Values estimated by a neural network (not first-principles results).

1. CoNiPt2 (P4/mmm): ML-r²SCAN 550 nm reflectance 66.5 %
2. LaPSe₃ (Pnma): ML-r²SCAN+rVV10 shifted to the HSE06 gap photon energy hν at the 10 per micron onset of direct absorption 2.15 eV